Fe-doped Ag at 500 K; ML-DFT (r2SCAN); grain-boundary segregation free energy ΔG<sub>seg</sub> -0.10 eV